Estimates for ideal, clean interfaces

ML-estimated r2SCAN+rVV10 gives pentaniobium trisilicide (110)/TaRuSb(110) (remark: this method failed a lab check: work of separation) a W$_{sep}$ of 3.33 J/m².
ML-estimated r2SCAN+rVV10 predicts that cesium(110)/hafnium tritelluride (001) has a W$_{sep}$ of 0.92 J/m².
ML-estimated r2SCAN+rVV10 gives hexagonal cobalt(0001)/titanium monoxide (201) a W$_{sep}$ of 3.34 J/m².
ML-estimated r2SCAN+rVV10 predicts that Fm-3m Ir(111) on Pnma CuSbS2(001) (remark: this method failed a lab check: work of separation) has a W$_{sep}$ of 1.94 J/m².
ML-estimated r2SCAN+rVV10 gives beryllium selenide (111)A/hexagonal boron nitride (0001) a W$_{sep}$ of 0.36 J/m².
ML-estimated r2SCAN+rVV10 gives hafnium(0001)/digallium pentatelluride (101) (remark: this method failed a lab check: work of separation) a W$_{sep}$ of 2.85 J/m².
ML-estimated r2SCAN+rVV10 gives zirconium tritelluride (10$\bar{1}$)/copper indium sulfide (110) (remark: this method failed a lab check: work of separation) a W$_{sep}$ of 0.62 J/m².
ML-estimated r2SCAN+rVV10 predicts that copper germanide (100)/AlTi$_{4}$N$_{3}$(0001) has a W$_{sep}$ of 4.12 J/m².
ML-estimated r2SCAN+rVV10 gives zinc diselenide (100)/calcium molybdate (101) a W$_{sep}$ of 0.32 J/m².
ML-estimated r2SCAN+rVV10 gives lithium antimonide (111)/strontium nitride iodide (11$\bar{2}$0) a W$_{sep}$ of 0.74 J/m².
ML-estimated r2SCAN+rVV10 gives VTc(110)/magnesium chloride (0001) (remark: this method failed a lab check: work of separation) a W$_{sep}$ of 0.2 J/m².
ML-estimated r2SCAN+rVV10 gives copper diselenide (101)/gadolinium indate (10$\bar{1}$0) (remark: this method failed a lab check: work of separation) a W$_{sep}$ of 1.14 J/m².